ML estimates for materials that may not exist (not simulated directly).

potassium nickel chloride (K₆NiCl₈) (space group Pm) by ML-r2SCAN+U+rVV10 -> largest spin moment within a sphere 1.74 μB
manganese platinum selenide (MnPtSe₄) (space group C2/m) by ML-r2SCAN+rVV10 -> largest spin moment within a sphere 3.33 μB
NiRuTeO₆ (space group P3̄1c) by ML-r2SCAN+U -> largest spin moment within a sphere 1.70 μB
Mg₂CuAl intermetallic (space group P6₃/mmc) by ML-DFT-r2SCAN -> largest spin moment within a sphere 0.25 μB
Eu₃Mn₆Sn₇SbPd₅ (space group P1̄) by ML-DFT-r2SCAN -> largest spin moment within a sphere 6.07 μB
lanthanum iron sulfide (LaFeS₃) (space group Pm) by ML-r2SCAN+U -> largest spin moment within a sphere 3.42 μB
nickel tantalum oxide (NiTaO₃) (space group Pnma) by ML-DFT-r2SCAN -> largest spin moment within a sphere 1.21 μB
Sr₂Mg₁₅MnBe₂As₂O₁₁ (space group I4/mmm) by ML-DFT-r2SCAN -> largest spin moment within a sphere 3.80 μB
Cu₂FeAsSe₄ (space group Pmm2) by ML-DFT-r2SCAN -> largest spin moment within a sphere 3.15 μB
V5Zn4 (space group P63/mcm) by ML-DFT-r2SCAN -> largest spin moment within a sphere 1.44 μB
Ni2Be3B (space group P63/mmc) by ML-DFT-r2SCAN -> largest spin moment within a sphere 0.26 μB
scandium vanadium iron oxide (ScVFe₂O₁₀) (space group Pm3̄m) by ML-DFT-r2SCAN -> largest spin moment within a sphere 2.85 μB